Ga0.125Al0.875N/In0.125Al0.125Ga0.75N interface (substrate: GaN(0001)); ML-HSE06 + spin-orbit coupling (remark: this method failed a lab check); valence-band offset (first layer minus the second layer) -0.56 eV